ML-r2SCAN predicts that the rubidium calcium fluoride RbCa2F5 in C2 has a maximum e31,f of 0.228 C m⁻².